ML-r2SCAN gives Al4Ba2IrPt (Amm2, #38) an estimated band gap E_g of 0.00 eV.

ML-r2SCAN gives Nb5Zn13 (Cmmm) an estimated band gap E_g of 0.00 eV.

ML-r2SCAN predicts that CeLa4N5 (I4/m, #87) has an estimated band gap E_g of 0.00 eV.

ML-PBEsol gives AlB6C5Dy2Ti7 (P3m1, #156) (remark: 4f levels left out) an estimated band gap E_g of 0.00 eV.